NaCl₀.₉₅F₀.₀₅ / ML-estimated optical refractive index / 1.53

rhombohedral Al₂BaGeS₆ [R3] / ML-estimated bandgap / 3.3 eV

SbH₉N₂O₄ / ML-estimated volume per atom V₀ / 8.97 Å³

La2In6CuS13 / ML-estimated bandgap / 1.8 eV

Co₅Sr₂Si₈AgO₂₄ / ML-estimated volume per atom V₀ / 11.10 Å³

EuPrCsS3 / ML-estimated bandgap / 2.1 eV

Rb3Er9SbCl33 / ML-estimated Young's modulus / 24.8 GPa

AsCuGeSe4 / ML-estimated bandgap / 0.78 eV

Mn2N0.8683O0.0457 / ML-estimated ΔH_f / -0.38 eV/at.

K₂GeSe₄ / ML-estimated Debye θ / 127 kelvins

Dy₄Ti₂S₅O₉ / ML-estimated bandgap / 2.1 eV

NaSrCO₃F / ML-estimated bandgap / 6.3 eV

Sn₂PdP₂ (tin palladium phosphide) / ML-estimated room-temperature resistivity / 65 μΩ cm

Te2Au0.92Al0.08I (space group Pmma) / ML-estimated Debye θ / 110 kelvins

CaI₁.₈Br₀.₂ / ML-estimated bandgap / 5.9 eV

intermetallic Fe₀.₃₅Mn₀.₆₅ / ML-estimated elastic constant C44 / 85 gigapascals